InAs/In0.4375Ga0.5625As0.125Sb0.875 interface, coherently strained to (001)-oriented GaSb by ML-HSE06 + spin-orbit coupling (remark: this method failed a lab check) -> hole barrier from the first layer into the second -0.64 eV
wurtzite-kesterite Ag2ZnSiS4 by ML-r²SCAN+rVV10 -> mean lattice thermal conductivity with one isotope of each element at 300 K by the Boltzmann equation in r2SCAN 0.64 W/(m K)
amorphous ZrO2-BaO-Nb2O5-Ta2O5 (33.5 mol% BaO, 12 mol% Nb2O5 and 7.8 mol% Ta2O5, balance ZrO2) by ML-r²SCAN with HSE06's shift (remark: a learned potential made the glass; this method failed a lab check) -> estimated Tauc gap 4.78 eV
amorphous Sb19Te68Se13 by ML-DFT-r2SCAN (remark: a learned potential made the glass) -> static dielectric constant 40.0
TiTaNi3 (space group C2/m, monoclinic), (100) surface plane by ML-DFT-r2SCAN -> surface energy 2.40 J/m²
Na3Tm2InSe6 (space group C2/m, monoclinic), Na-site vacancy, under the most favorable growth conditions for the defect by ML-r²SCAN+rVV10 with HSE06 band edges (remark: further charges may be stable) -> formation energy with Fermi level in mid gap 0.26 eV
P63/mmc MnAs(10-10) on R-3m B(10-11) by ML-r²SCAN+rVV10 (remark: this method failed a lab check) -> work of separation 2.34 J/m²
ML SnS supported on graphite by ML-r²SCAN+rVV10 -> unrelaxed work of separation 0.31 J/m²